* tetragonal Al₂Pd₉In (I4mm): ML-DFT (r2SCAN) ε″(633 nm) 25.4
* cubic WAu₂Co (F4̄3m): ML-DFT (r2SCAN) ε″(633 nm) 25.0
* tetragonal Ca₂Ga₃Sn₄Pt₄Au₃ (P4̄m2): ML-DFT (r2SCAN) ε″(633 nm) 14.7
* tetragonal La₄CuNiSb₈Au₆ (P4mm): ML-DFT (r2SCAN) ε″(633 nm) 21.8
* monoclinic CaZr₂IrRh (C2/m): ML-DFT (r2SCAN) ε″(633 nm) 15.5
* tetragonal NbMoSb (P4/nmm): ML-DFT (r2SCAN) ε″(633 nm) 29.7
* tetragonal Os₂AlSi₂ (I4/mmm): ML-DFT (r2SCAN) ε″(633 nm) 3.7
* Y6SiTe3Se2 (C2/m): ML-r²SCAN+rVV10 ε″(633 nm) 6.1
* monoclinic Zr₇Sc₂Ti₃Al₆NiOs₂ (Cm): ML-DFT (r2SCAN) ε″(633 nm) 23.5
* monoclinic Pt₄Ag₄Ga (C2/m): ML-DFT (r2SCAN) ε″(633 nm) 16.6
* tetragonal Ba₁₁AlZn₃Ga₃Sn₄Pd₉ (P4̄m2): ML-DFT (r2SCAN) ε″(633 nm) 13.2
* monoclinic Cs₂InSi₆Ir₃Pt₃ (Cc): ML-DFT (r2SCAN) ε″(633 nm) 11.5
* monoclinic La₃CoSn (C2/m): ML-DFT (r2SCAN) ε″(633 nm) 21.6
* Fe2Rh6Pd (C2/m): ML-DFT (r2SCAN) ε″(633 nm) 34.8
* orthorhombic V₃SiC (Cmcm): ML-DFT (r2SCAN) ε″(633 nm) 22.3
* tetragonal Y₂TiRh₄Co₃ (P4/mmm): ML-DFT (r2SCAN) ε″(633 nm) 28.0